Compound	Symmetry	Case	Method	Lattice component of thermal conductivity (κl) [W m-1 K-1]
ErCu₃O₈Se₂I	Pmmn	300 K	ML-r2SCAN	1.59
FeNiSn₂Si₄O₁₂	C2	300 K	ML-r2SCAN+U	1.99
CeS₃	P2₁/m	300 K	ML-r2SCAN+rVV10	4.9
CoLa₃O₆	Cmc2₁	300 K	ML-r2SCAN	2.90
SrNa₃BaSbO₆	P6₃/m	300 K	ML-r2SCAN	2.13
WNbZn₂O₆	P2₁/c	300 K	ML-r2SCAN+U	3.03
KYTe2	R-3m	at 300 K	ML-r2SCAN+rVV10	3.48
MnYO3	P63cm	at 300 K	ML-r2SCAN+U	9.4
TiBi₄Si₂O₉F₆	Cmcm	300 K	ML-r2SCAN	1.57
Ge₃Sb₄Se₉S₃	R3c	300 K	ML-r2SCAN	0.64
TcCs₂Cl₆	Fm3̄m	300 K	ML-r2SCAN+rVV10	0.92
SnAuCs	Pmma	300 K	ML-r2SCAN+rVV10	0.45
LiZnInS3	Cm	at 300 K	ML-r2SCAN+rVV10	10.5
EuNaAsS₄	Ama2	300 K	ML-r2SCAN	0.64
Ca₂Li₃C₆O₆N₆F	P6₃/m	300 K	ML-r2SCAN	2.07
Hf₂SrO₅	C2	300 K	ML-r2SCAN	1.88
AgScSe₂	P2₁2₁2₁	300 K	ML-r2SCAN	0.79
Cs₂SiSe₃	C2/m	300 K	ML-r2SCAN+rVV10	0.43
Sr3WO6	P21/c	at 300 K	ML-r2SCAN	1.74
SnCa₂Se₃	P4/mmm	300 K	ML-r2SCAN+rVV10	3.41
WIrSe₄	Cm	300 K	ML-r2SCAN+rVV10	16.5
Cu₁₂Ce₃LaBa₈O₂₇	P1̄	300 K	ML-r2SCAN	2.12
MnBaTeO₆	P312	300 K	ML-r2SCAN+U	8.2
K2CeCoO4	I-4	at 300 K	ML-r2SCAN+U	2.21